{"formula": "La₂CrO₆", "sg": "I4₁/acd", "xc": "ML-r2SCAN", "direction-averaged coefficient of linear thermal expansion (CLTE) at 300 K [ppm/K]": 10.5}